| Compound | Functional | Remark | Unrelaxed work of separation [J/m²] |
|---|---|---|---|
| largely disordered CaPt/a-HfO2, interfacial oxygen 2 nm⁻² | ML-r2SCAN | a learned potential made the glass | 3.46 |
| Mo3Sn on amorphous ZrO2 with 4.5 O/nm² between them | ML-r2SCAN | a learned potential made the glass | 2.51 |